# A fitted model's guesses (not first-principles results)

[ML-r²SCAN] SrZr(BO3)2 in R-3, (01-12) surface, from the bulk band edges: ionization energy = 7.81 eV
[ML-r2SCAN+rVV10] Ru2P2Te in Amm2: ΔE_f = -0.41 eV/atom
[an ML model of a learned potential] melt-quenched amorphous Se49Ge24Te19Si8: ρ = 4.19 g/cm3
[ML-r²SCAN] Ba2CaTa4SeO16 in P63/m: hole mass = 4.2 m_e
[ML-HSE] NiZn5Au2 in R-3m: predicted energy gap = 0.00 eV
[ML-r2SCAN+rVV10] melt-quenched amorphous SiO2-La2O3-TeO2-TiO2 (20 mol% TeO2, 17.6 mol% La2O3 and 9.4 mol% TiO2, balance SiO2) (remark: a learned potential made the glass): energy of formation ΔE_f = -2.92 eV/atom
[ML-r²SCAN] Na2LuWO4(AsO4) in Ibca: electron effective mass = 1.49 m_e
[ML-r2SCAN with HSE06 band edges] Li10Lu10O19 in C2, vacant Li site, in the growth that favours it most (remark: further charges may be stable): formation energy with the Fermi level at midgap = -0.56 eV